Surrogate-model predictions

Q: What does estimated HSE06 give for the nearest-neighbour configuration of C at a site normally held by O and substitutional Cl on the O site in hexagonal La2O3 (remark: shallow levels aren't counted)?
A: The +7/+5 level, VBM-referenced is 2.44 eV.